Estimated by a model fitted to DFT

SiGe, ordered as zinc blende (the real alloy is random), As on Si's site next to F on Si's site | ML-HSE06 | reaction energy gain for As_Si(+1) + F_Si(-1) → As_Si–F_Si(0): 0.75 eV
θ-Al2O3 (C2/m), In on Al's site next to Ti on Al's site | ML-estimated HSE06 | binding energy in the neutral charge state: 0.04 eV
crystalline InGaZnO4, with Ga and Zn ordered in rows, Sr on In's site next to interstitial O | ML-predicted HSE06 | binding energy evaluated at the valence band's top: 0.77 eV
2H-MoS2 (P63/mmc), Y at a site normally held by Mo and a single N atom replacing S side by side | ML-estimated HSE06 | binding energy (positive if they attract) (N_S(-1) + Y_Mo(-1) → N_S–Y_Mo(-2)): 0.1 eV
diamond (C), Al on C's site next to interstitial F | estimated HSE06 | binding energy of the pair in charge state 0: 2.94 eV
zinc-blende GaSb, 1NN complex of Y substituting for Ga with Al on the Ga sublattice | ML-predicted HSE06 | pair binding energy at total charge 0: 0.02 eV
wurtzite ZnO, complex of substitutional N on the O sublattice and Nb at a Zn site | estimated HSE06 | binding energy (positive if they attract) (N_O(-1) + Nb_Zn(+2) → N_O–Nb_Zn(+1)): 1.7 eV
alpha-quartz SiO2 (P3221), one P atom in place of a host Si atom next to S on the O sublattice | estimated HSE06 | binding energy (positive if they attract) (P_Si(+1) + S_O(+1) → P_Si–S_O(+2)): -1.28 eV
zinc-blende CdTe (F-43m), Al on the Cd sublattice in the first coordination shell of Br on the Te sublattice | ML-predicted HSE06 | binding energy (positive if they attract) (Fermi level at mid-gap): -0.29 eV
zinc-blende InP, one Cl atom in place of a host P atom and Si occupying one In site on neighbouring sites | ML-predicted HSE06 | complex binding energy with E_F at mid-gap: -0.62 eV
4H-SiC, nearest-neighbor pair of zinc substituting for silicon and substitutional chlorine on the carbon sublattice | estimated HSE06 | energy lowering upon pairing, Cl_C(+3) + Zn_Si(-2) → Cl_C–Zn_Si(+1): 3.84 eV
wurtzite GaN (P63mc), Cl on the N sublattice with substitutional S on the N site as its nearest neighbour | estimated HSE06 | binding energy of the neutral pair: 0 eV
bixbyite In2O3 (Ia-3), La_In-V_In pair | surrogate HSE06 | binding energy evaluated at the host's own trapped hole's level: 0.69 eV
baddeleyite-type HfO₂, substitutional manganese on the hafnium site adjacent to the vanadium interstitial | ML-hybrid DFT (HSE06) | binding energy for Mn(Hf)′′ + vanadiumᵢ× → (Mn(Hf)–vanadiumᵢ)′′ (> 0 is attractive): 1.11 eV
silicon, Te_Si-Li_i pair | ML-predicted HSE06 | equilibrium binding energy at the valence band's top: -0.74 eV
bulk 2H-WS2, substitutional Ga on the W site adjacent to C occupying one S site | ML-HSE06 | neutral-state association energy: 0.21 eV